Values estimated by a neural network for real and hypothetical materials.

At the ML-DFT-r2SCAN level, Mg2V2O7 (magnesium vanadium oxide) in C2/c, #15 shows an αV/3 at 300 K of 2.8 ppm/°C.

At the ML-r²SCAN, quasi-harmonic to first order level, K6Al5O8 in I-4 shows an average linear CTE at 300 K (r2SCAN) of 15.9 ppm/°C.

According to ML-r²SCAN+rVV10, Cu2S4SiZn in I-42m, #121 has an αV/3 at 300 K of 8.8 ppm/°C.

According to ML-r²SCAN, quasi-harmonic to first order, O40Si8Sr23Xe in P4, #75 has an average linear CTE at 300 K (r2SCAN) of 11.0 ppm/°C.